These calculated values have been blurred a little, so none is exact

When the complex formed by a Si-site vacancy and an interstitial H atom (V<sub>Si</sub>–H<sub>i</sub>) in β-silicon nitride is calculated with approximate HSE (remark: the host may rearrange around v_Si–H_i(+1); v_Si can rearrange into a lower defect), the binding energy (positive if they attract) (v_Si(0) + H_i(+1) → v_Si–H_i(+1)) is 1.83 eV.
When the complex formed by Ca substituting for Hf and an interstitial F atom (Ca<sub>Hf</sub>–F<sub>i</sub>) in monoclinic hafnium oxide (No. 14) is calculated with approximate HSE (remark: Ca_Hf–F_i can rearrange into a lower defect; F_i can rearrange into a lower defect), the binding energy (positive if they attract) (Fermi level at mid-gap) is 0.04 eV.